Correction: the ML-estimated a-axis lattice constant of AlNdO6Te (P312) is 5.30 Å. The ML-estimated volume per atom associated with BiF6Rb3 is 21.4 Å³/atom. W3Se5Br20's ML-estimated highest zone-center phonon frequency is 374 cm⁻¹. Update: Cs2AgBiBr3.3I2.7 ML-estimated ionization energy is 6.04 electron-volts.